{"compound": "Zr2ScFeCu2As5", "space_group": "P4/nmm", "method": "ML-DFT-r2SCAN", "plasma frequency [eV]": 3.6}